Surrogate-model predictions

At the estimated r2SCAN+rVV10 level, samarium oxysulfide (0001) [P-3m1] grown on thallium(I) oxide (0001) [R-3m] shows a work of separation of 0.43 J/m².

At the estimated r2SCAN+rVV10 level, titanium monoboride (101) (FeB structure) with a cobalt(0001) overlayer (remark: this method has passed no lab check, and failed one on pairs that react) shows a work of separation of 3.85 J/m².

According to estimated r2SCAN+rVV10, Fm-3m Co2MnGe(111) on P42/mnm RuO2(101) has a work of separation of 3.24 J/m².

According to estimated r2SCAN+rVV10, boron nitride (110) [F-43m] grown on gadolinium tantalate (001) [P2/c] has a work of separation of 1.57 J/m².

At the estimated r2SCAN+rVV10 level, zirconium monosilicide (010) [Cmcm] grown on tetrapalladium sulfide (001) [P-42₁c] shows a work of separation of 3.95 J/m².

At the estimated r2SCAN+rVV10 level, potassium(110) [Im-3m] grown on niobium-tin(110) [Pm-3n] shows a work of separation of 1.16 J/m².

According to estimated r2SCAN+rVV10, R-3m Bi4Se3(0001) on Pmmn Cu3Sn(021) has a work of separation of 0.75 J/m².

At the estimated r2SCAN+rVV10 level, molybdenum digermanide (001) [Pnma] grown on zinc metasilicate (110) [C2/c] (remark: this method failed a lab check: work of separation) shows a work of separation of 1.36 J/m².

According to estimated r2SCAN+rVV10, Fd-3m YPt2(110) on Cmce BaB2Se6(001) (remark: this method failed a lab check: work of separation) has a work of separation of 1.09 J/m².

According to estimated r2SCAN+rVV10, Zr₉S₂(001) [I4₁/amd] grown on molybdenum(100) [Im-3m] has a work of separation of 5.04 J/m².

According to estimated r2SCAN+rVV10, BaNb₇O₉(001) [P4/mmm] grown on YbIn(100) [Pm-3m] has a work of separation of 1.85 J/m².

At the estimated r2SCAN+rVV10 level, tungsten mononitride (10-10) [P-6m2] grown on cobalt sulfarsenide (010) [Pca2₁] (remark: this method failed a lab check: work of separation) shows a work of separation of 0.64 J/m².

According to estimated r2SCAN+rVV10, ditungsten boride (211) [I4/mcm] grown on Co₂FeAl(100) [Fm-3m] has a work of separation of 4.93 J/m².

At the estimated r2SCAN+rVV10 level, neodymium niobate (22-1) [C2/c] grown on Bi₄O₇(010) [P-1] shows a work of separation of 0.77 J/m².

According to estimated r2SCAN+rVV10, lead fluoride (111) [Fm-3m] grown on antimony triiodide (0001) [R-3] has a work of separation of 0.29 J/m².

At the estimated r2SCAN+rVV10 level, P63/mmc YCuO2(11-22) on F-43m ScNiBi(100) shows a work of separation of 1.53 J/m².

At the estimated r2SCAN+rVV10 level, TmAu(111) [Pm-3m] grown on LiGa(110) [Fd-3m] shows a work of separation of 1.89 J/m².

At the estimated r2SCAN+rVV10 level, cesium chloride (110) [Pm-3m] grown on sodium chloride (100) [Fm-3m] shows a work of separation of 0.29 J/m².

According to estimated r2SCAN+rVV10, niobium phosphide (101) [I4₁md] grown on cobalt chromite (110) [Fd-3m] (remark: this method failed a lab check: work of separation) has a work of separation of 2.71 J/m².

According to estimated r2SCAN+rVV10, iridium(110) [Fm-3m] grown on Nb₃B₂(110) [P4/mbm] has a work of separation of 5.59 J/m².

According to estimated r2SCAN+rVV10, R-3 CaMgC2O6(10-11) on Pbcn BiVO4(010) has a work of separation of 0.63 J/m².

At the estimated r2SCAN+rVV10 level, Pm-3m YZn(100) on Pm-3m KZnF3(100) (remark: this method failed a lab check: work of separation) shows a work of separation of 2.5 J/m².

At the estimated r2SCAN+rVV10 level, NiSi₃P₄(100) [I-42m] grown on BiGaO₃(100) [Pcca] shows a work of separation of 1.46 J/m².

According to estimated r2SCAN+rVV10, cobalt(110) [Fm-3m] grown on magnesium metagermanate (11-1) [C2/c] (remark: this method failed a lab check: work of separation) has a work of separation of 1.13 J/m².